Output of a DFT surrogate for known or invented materials (not calculations).

The (221) surface of orthorhombic SrAlB3Se7 (space group Cmme, no. 67) (from the bulk band edges) was studied in ML-HSE06, where its ionization potential (IP) equals 6.04 eV.